Values estimated by a neural network for real and hypothetical materials:

| crystal | symmetry | method | predicted least direct gap [eV] |
|---|---|---|---|
| sodium nickel tin sulfide Na$_4$NiSn$_2$S$_7$ | P1 | ML-HSE | 2.94 |
| YScFe$_2$Te$_2$O$_{12}$ | P3$_2$21 | ML-r2SCAN+U | 2.84 |
| Rb$_2$GeSe$_4$ | C2/m | ML-r2SCAN+rVV10 | 2.00 |
| chromium tantalum tungsten oxide Cr$_{15}$Ta$_{16}$WO$_{88}$ | R3m | ML-r2SCAN+rVV10 | 2.10 |
| magnesium cadmium telluride Mg$_2$CdTe$_3$ | C2/c | ML-HSE | 1.92 |
| FrAgGa$_4$Sb$_2$Te$_4$ | C2 | ML-HSE | 0.99 |
| neptunium indium oxide NpInO$_4$ | I4$_1$/acd | ML-r²SCAN | 0.97 |
| lithium bismuth rhodium oxide LiBi$_2$Rh$_3$O$_8$ | I$\bar{4}$2d | ML-r2SCAN+U | 1.15 |